Crystal	Functional	Remark	Predicted band gap energy by the Tauc method [eV]
glassy Si0.65B0.23La0.12OxNy (N/(N+O) = 0.16)	ML-r²SCAN with HSE06's shift	a learned potential made the glass; this method failed a lab check	5.7
glassy As4Ge25S57Te14	ML-r²SCAN with HSE06's shift	a learned potential made the glass; this method failed a lab check	1.7
amorphous Sn44Al21Zr21In14 oxide	ML-r²SCAN with HSE06's shift	a learned potential made the glass; this method failed a lab check	3.4
glassy Si0.9Sn0.1OxNy (N/(N+O) = 0.53)	ML-r²SCAN with HSE06's shift	a learned potential made the glass; this method failed a lab check	4.1
glassy Si0.75Al0.25OxNy (N/(N+O) = 0.93)	ML-r²SCAN with HSE06's shift	a learned potential made the glass; this method failed a lab check	4.6
glassy Hf0.66Al0.24Te0.1O1.88	ML-r²SCAN with HSE06's shift	a learned potential made the glass; this method failed a lab check	4.6
glassy Ta0.63Zr0.2Mg0.17O2.145	ML-r²SCAN with HSE06's shift	a learned potential made the glass; this method failed a lab check	4.8
glassy Sn0.71Ga0.16In0.13O1.855	ML-r²SCAN with HSE06's shift	a learned potential made the glass; this method failed a lab check	2.3
amorphous Hf47Pt37Si16 oxynitride with 28% N	ML-r²SCAN with HSE06's shift	a learned potential made the glass; this method failed a lab check	3.4
glassy Si0.6Hf0.31Mg0.09O1.91	ML-r²SCAN with HSE06's shift	a learned potential made the glass; this method failed a lab check	6.2
glassy Ge53Se28Si19	ML-r²SCAN with HSE06's shift	a learned potential made the glass; this method failed a lab check	0.8
glassy Al0.64Ta0.36O1.86	ML-r²SCAN with HSE06's shift	a learned potential made the glass; this method failed a lab check	5.0
glassy Hf0.87Al0.13OxNy (N/(N+O) = 0.13)	ML-r²SCAN with HSE06's shift	a learned potential made the glass; this method failed a lab check	4.3
glassy Ge22Sb49Se7Zr22	ML-r²SCAN with HSE06's shift	a learned potential made the glass; this method failed a lab check	1.0
glassy Sr0.56Hf0.36La0.08O1.4	ML-r²SCAN with HSE06's shift	a learned potential made the glass; this method failed a lab check	5.0
glassy Zr0.36La0.35Ge0.29O1.825	ML-r²SCAN with HSE06's shift	a learned potential made the glass; this method failed a lab check	5.3
glassy Sb26Se69Te5	ML-r²SCAN with HSE06's shift	a learned potential made the glass; this method failed a lab check	1.1
glassy Al0.61Hf0.25Si0.14O1.695	ML-r²SCAN with HSE06's shift	a learned potential made the glass; this method failed a lab check	6.0
amorphous N87Al13 oxide	ML-r²SCAN with HSE06's shift	a learned potential made the glass; this method failed a lab check	4.5
melt-quenched amorphous 40.3Ta2O5·47.5SiO2·8.6WO3·3.6La2O3	ML-r²SCAN with HSE06's shift	a learned potential made the glass; this method failed a lab check	4.7
glassy Mg0.5Si0.3B0.2O1.4	ML-r²SCAN with HSE06's shift	a learned potential made the glass; this method failed a lab check	6.0
glassy Si0.95Al0.05OxNy (N/(N+O) = 0.59)	ML-r²SCAN with HSE06's shift	a learned potential made the glass; this method failed a lab check	5.0
amorphous Te70Ti30 oxide	ML-r²SCAN with HSE06's shift	a learned potential made the glass; this method failed a lab check	3.6
amorphous Ge43Zn29W21In7 oxide	ML-r²SCAN with HSE06's shift	a learned potential made the glass; this method failed a lab check	4.2
glassy Ta0.88La0.08Y0.04O2.38	ML-r²SCAN with HSE06's shift	a learned potential made the glass; this method failed a lab check	4.7
glassy Bi0.56Nb0.22Ga0.13Al0.09O1.72	ML-r²SCAN with HSE06's shift	a learned potential made the glass; this method failed a lab check	3.6
glassy Hf0.71Sr0.29O1.71	ML-r²SCAN with HSE06's shift	a learned potential made the glass; this method failed a lab check	5.5
glassy Y0.83Zr0.17O1.585	ML-r²SCAN with HSE06's shift	a learned potential made the glass; this method failed a lab check	5.3
glassy K0.43Si0.42Y0.15O1.28	ML-r²SCAN with HSE06's shift	a learned potential made the glass; this method failed a lab check	5.7
amorphous Zr61Ti24Cu15 oxide	ML-r²SCAN with HSE06's shift	a learned potential made the glass; this method failed a lab check	4.1
glassy Si0.63B0.3Hf0.07O1.85	ML-r²SCAN with HSE06's shift	a learned potential made the glass; this method failed a lab check	6.9
amorphous Al46Hf37La17 oxide	ML-r²SCAN with HSE06's shift	a learned potential made the glass; this method failed a lab check	5.8